Estimates, from a fitted model

For each compound: ML-estimated band gap [eV]; ML-estimated bulk modulus [GPa]; ML-estimated formation enthalpy [eV per atom]; ML-estimated volume per atom V₀ [Å³/atom]
InAs$_{0.17}$Sb$_{0.83}$ | 0.12 49 -0.16 33.0
ZnW$_{0.83}$Mo$_{0.17}$O$_{4}$ | 3.41 140 -2.09 11.39
In$_{0.69}$Ga$_{0.31}$P$_{0.56}$Sb$_{0.44}$ | 0.81 64 -0.26 27.2
Pb$_{0.06}$Pd$_{2.94}$Rb$_{2}$Se$_{4}$ | 1.28 22 -0.73 26.7
Zn$_{2}$SrS$_{3}$ | 3.44 58 -1.48 21.6
HgSnCuClO$_{3}$ | 1.90 74 -1.11 16.20
B$_{4}$C$_{0.64}$O$_{0.36}$ | 2.82 220 -0.45 7.37
EuGeAg$_{2}$Se$_{4}$ | 1.76 40 -0.79 25.2